Estimated by a model fitted to DFT

R-3m MgCN2(01-12) on Pnma BaBr2(100)
functional: surrogate r2SCAN+rVV10
ideal work of separation: 0.52 J/m²

film of ZrB<sub>2</sub>(10-11) on YbIn(111)
functional: surrogate r2SCAN+rVV10
ideal work of separation: 2.61 J/m²

P63/mmc Ti(10-11) on Fd-3m PrPt2(100)
functional: surrogate r2SCAN+rVV10
ideal work of separation: 4.18 J/m²

Pm-3m TbZn(110) on P21/c Co2Al9(011)
functional: surrogate r2SCAN+rVV10
ideal work of separation: 2.47 J/m²